Estimated by a model fitted to DFT

baddeleyite-type HfO$_2$, oxygen–magnesium complex (O$_\text{i}$–Mg$_\text{Hf}$) by ML-estimated hybrid DFT (HSE06) → binding energy of the complex (neutral pair from neutral constituents, positive = bound) 1.41 eV